{"formula": "ZnSe(001) contacted by CaBi2", "xc": "ML-r2SCAN", "interface energy E_int [J/m^2]": -0.92}
{"formula": "c-BN(001) contacted by NbS", "xc": "ML-r2SCAN", "interface energy E_int [J/m^2]": 3.35}